# Predictions of a model fitted to DFT for possibly hypothetical materials (not simulated directly)

NaVCl₄ in C2/c, (112̄) slab, from the bulk band edges | ML-HSE | valence band maximum below the vacuum level 7.7 eV
amorphous Ta₀.₆₈Zn₀.₁₂Ba₀.₁₂Hf₀.₀₈O₂.₁ | ML-r²SCAN (remark: a learned potential made the glass) | zero-frequency dielectric constant 18